Ag₈GeS₆ [Pmn2₁, No. 31], As incorporated on the Ag sublattice, in the growth that favours it most
functional: ML-r2SCAN+rVV10 with HSE06 band edges
remark: further charges may be stable
formation energy with Fermi level in mid gap: 1.17 eV

Hg₄MgSe₅ [I4̄, No. 82], H in an interstitial position, in the growth that favours it most
functional: ML-r2SCAN+rVV10 with HSE06 band edges
remark: further charges may be stable
formation energy with Fermi level in mid gap: 0.78 eV

Co₅Te₄O₁₂Br₂ [C2/c, No. 15], F incorporated on the O sublattice, in the growth that favours it most
functional: ML-r2SCAN with HSE06 band edges
remark: further charges may be stable
formation energy with Fermi level in mid gap: 0.93 eV

C₁₂H₁₂BrNO₅ [P2₁, No. 4], C interstitial, in the growth that favours it most
functional: ML-r2SCAN with HSE06 band edges
remark: further charges may be stable
formation energy with Fermi level in mid gap: 3.36 eV

Ca2MgSb2 [Cmc21], Mg vacancy, in the growth that favours it most
functional: ML-r2SCAN+rVV10 with HSE06 band edges
remark: further charges may be stable
formation energy with Fermi level in mid gap: 0.94 eV

GaCa₆N₅ [P6₃/mcm, No. 193], Ga vacancy defect, in the growth that favours it most
functional: ML-r2SCAN with HSE06 band edges
remark: further charges may be stable
formation energy with Fermi level in mid gap: 1.66 eV

tungsten disulphide [R3m, No. 160], P incorporated on the S sublattice, in the growth that favours it most
functional: ML-r2SCAN+rVV10 with HSE06 band edges
remark: further charges may be stable
formation energy with Fermi level in mid gap: 0.36 eV

Mg₄B₆O₁₃ [I4̄3m, No. 217], Al incorporated on the Mg sublattice, in the growth that favours it most
functional: ML-r2SCAN with HSE06 band edges
remark: further charges may be stable
formation energy with Fermi level in mid gap: -0.09 eV

Sr3AlP3 [Cmce], Sm on Sr's site, in the growth that favours it most
functional: ML-r2SCAN+rVV10 with HSE06 band edges
remark: further charges may be stable
formation energy with Fermi level in mid gap: 0.35 eV

SrCuAgS2 [I41/a], Cl on S's site, in the growth that favours it most
functional: ML-r2SCAN+rVV10 with HSE06 band edges
remark: further charges may be stable
formation energy with Fermi level in mid gap: 1.61 eV

Sc₃YSe₆ [P2₁/m, No. 11], F incorporated on the Se sublattice, in the growth that favours it most
functional: ML-r2SCAN with HSE06 band edges
remark: further charges may be stable
formation energy with Fermi level in mid gap: 0.13 eV

TiNd₂CaO₆ [R3, No. 146], Dy incorporated on the Ca sublattice, in the growth that favours it most
functional: ML-r2SCAN with HSE06 band edges
remark: further charges may be stable
formation energy with Fermi level in mid gap: -1.26 eV